crystal; symmetry; functional; mean electron effective mass [electron masses]
NiGaBO4; Cmcm; ML-r²SCAN+U; 0.45
BaO4Sr3; #190; ML-r2SCAN meta-GGA; 0.60
K2NaSb; #20; ML-r²SCAN+rVV10; 0.173
Br6LiNaPu; #163; ML-r²SCAN+rVV10; 24.1
Ca2KTe8V; #148; ML-r²SCAN+U; 2.55
C12H15BN2; P21/m; ML-r²SCAN+rVV10; 4.2
C18H12ZnIN6S2; P-1; ML-r²SCAN+rVV10; 6.8
Sc(OH)2Cl; P21/m; ML-r²SCAN+rVV10; 2.29
Br8Cs2Mg3; #197; ML-r²SCAN+rVV10; 0.35
LiCr3S3; P63/m; ML-r2SCAN meta-GGA; 1.20
Au2CaO6; #162; ML-r²SCAN+U; 2.25
Fr2H11NaTi; #12; ML-r²SCAN+U; 2.20